Properties predicted by machine learning for materials that may not exist (not first-principles results).

GeO2 [P42/mnm], C on O's site / ML-DD-RSH-CAM (remark: further charges may be stable) / transition level above valence band (+1/0) 2.62 eV
In<sub>4</sub>Au<sub>4</sub>Ca<sub>3</sub> [Immm] / ML-r²SCAN / bulk modulus 66 GPa
CrMn<sub>5</sub>O<sub>12</sub> [C2/m], calculated at 300 K / ML-r2SCAN+U+rVV10 / isotopically pure lattice thermal conductivity 66 W/(m K)
Ta(110)/BN(0001) (layered boron nitride type) stack / ML-r2SCAN+rVV10 with HSE06 band edges / electron barrier 3.27 eV
FeMgO<sub>2</sub>I [C2/m] / ML-r2SCAN+U / electron effective mass 18.8 m_e
Mg2FeGaO5 [Ima2] / ML-r²SCAN / bulk modulus 169 GPa
Ir<sub>2</sub>BiSbSe<sub>2</sub> [P2<sub>1</sub>], (010) slab, from the bulk band edges / ML-r2SCAN+rVV10 / ionization potential 5.26 eV
amorphous Nb0.6Ga0.4O2.1 on GaSb / ML-r2SCAN with hybrid band edges (remark: a learned potential made the glass; this method failed a lab check) / electron barrier 1.03 eV
La<sub>2</sub>OTe<sub>2</sub> [P2<sub>1</sub>/c] / ML-r2SCAN+rVV10 / electron effective mass 1.73 m_e
amorphous SiO2/HfO2 with an oxide layer of 75% Tb and 25% Zr / ML-r²SCAN (remark: a learned potential made the glass; this method failed a lab check; the HfO2 is largely crystalline) / threshold shift -0.332 V
Y2O2S [Immm], Y and S on each other's sites, charge: 0 / ML-r²SCAN / energy to exchange two nearby atoms 10.12 eV
Sn<sub>4</sub>Ag<sub>8</sub>Cs [Pmmm] / ML-r²SCAN / plasma frequency 4.30 eV
Al<sub>0.56</sub>Sr<sub>0.44</sub>O<sub>x</sub> glass / ML-r²SCAN (remark: a learned potential made the glass) / static dielectric constant 10.4
bilayer CsCd5Cl11 / ML-r2SCAN+rVV10 (remark: this method failed a lab check) / work of separation 0.262 J/m²
In3GaNi2Sb6 [P21/m] / ML-r2SCAN+rVV10 / shear modulus 28.0 GPa
a-Ho<sub>0.8</sub>Ge<sub>0.2</sub>O<sub>1.37</sub>N<sub>0.15</sub>/GaN insulator-semiconductor interface / ML-r2SCAN with hybrid band edges (remark: a learned potential made the glass; this method failed a lab check; 4f levels left out) / electron barrier 1.35 eV